triclinic Nb$_4$Sn$_2$Ta$_5$ in P$\bar{1}$, #2 / ML-r²SCAN / reflectance (dip in reflectance) 49.2 %
trigonal Cr$_{12}$Ga$_6$Ir$_2$Sc$_3$Ti in P3m1, #156 / ML-r²SCAN / reflectance (dip in reflectance) 49.1 %
triclinic MoN$_8$Y$_3$Zr$_3$ in P$\bar{1}$, #2 / ML-r²SCAN / reflectance (dip in reflectance) 20.9 %
hexagonal Cu$_4$La$_3$Si$_2$ in P$\bar{6}$2m, #189 / ML-r²SCAN / reflectance (dip in reflectance) 47.5 %
Ti6In2CSe in Fm-3m / ML-r²SCAN / reflectance (dip in reflectance) 46.4 %
Y4Ir7Sn6 in Im-3m / ML-r²SCAN / reflectance (dip in reflectance) 45.8 %
WAlY in P3212 / ML-r²SCAN / reflectance (dip in reflectance) 48.2 %
cubic CoIn$_{12}$Zr$_4$ in Im$\bar{3}$m, #229 / ML-r²SCAN / reflectance (dip in reflectance) 52.5 %